Estimated by a model fitted to DFT

{"formula": "K(110) on top of TiB(101)", "xc": "surrogate r2SCAN+rVV10", "remark": "this method has passed no lab check, and failed one on pairs that react", "work of separation [J/m²]": 1.1}
{"formula": "Mo(110) [Im-3m]/MoO2(101) [P4_2/mnm] interface", "xc": "surrogate r2SCAN+rVV10", "work of separation [J/m²]": 3.3}
{"formula": "PdCoO2(01-12) [R-3m]/MoSi2(001) [I4/mmm] interface", "xc": "surrogate r2SCAN+rVV10", "work of separation [J/m²]": 2.9}
{"formula": "Cr5B3(112) [I4/mcm]/Li(110) [Im-3m] interface", "xc": "surrogate r2SCAN+rVV10", "work of separation [J/m²]": 2.7}